Output of a DFT surrogate for real and hypothetical materials:

Q: What does ML-r2SCAN give for the (102) surface of Y5W2N5 (I4/mmm)?
A: The surface energy is 1.66 J/m².

Task: estimate the ML-r2SCAN result for amorphous SiO2/HfO2 with an oxide layer of 50% Eu and 50% Th (remark: a learned potential made the glass; this method failed a lab check; the HfO2 is largely crystalline).
Answer: threshold shift -0.410 V

Q: What does ML-r2SCAN with HSE06 band edges give for Al at the In position in orthorhombic perovskite InO3Pr (remark: further charges may be stable; 4f levels left out)?
A: The transition level above valence band (+1/0) is 0.56 eV.

Task: estimate the ML-r2SCAN+rVV10 with HSE06 band edges result for a hexagonal Ti (10-10)/trigonal Mg4Nb2O9 (0001) Schottky contact (remark: this method failed a lab check).
Answer: electron barrier 0.58 eV

Task: estimate the ML-r2SCAN result for a single K ↔ Ta site swap in K3O4Ta (P2/c, No. 13) (charge: 0).
Answer: energy to exchange two nearby atoms 3.41 eV

Q: What does ML-r2SCAN give for the NbRh/SiGe (001) interface?
A: The interface energy is -0.10 J/m².

Task: estimate the ML-HSE06 with spin-orbit coupling where it matters, over all directions result for As3GaO6 (Cmc21, No. 36).
Answer: electron effective mass 1.40 electron masses

Q: What does ML-r2SCAN give for Al2As4Mg3 (C2/c, No. 15) (remark: without LO-TO splitting)?
A: The highest zone-center phonon is 371 cm⁻¹.

Task: estimate the ML-r2SCAN result for Ga4MgO8Sr (P-31m, No. 162).
Answer: hole mass 4.3 m_e

Q: What does ML-r2SCAN with HSE06 band edges give for K at the Ra position in O6Ra2SrW (R-3, No. 148) (at the allowed chemical potentials that minimize its formation energy) (remark: further charges may be stable)?
A: The formation energy with Fermi level in mid gap is -0.07 eV.

Task: estimate the ML-r2SCAN+rVV10 result for amorphous germanium zirconium silicon oxide (Zr/(Ge+Zr+Si) = 0.34, Si/(Ge+Zr+Si) = 0.23) (remark: a learned potential made the glass).
Answer: density 3.98 g/cm³

Task: estimate the ML-r2SCAN result for Sb on InAlP2(110).
Answer: interface energy 0.61 J/m²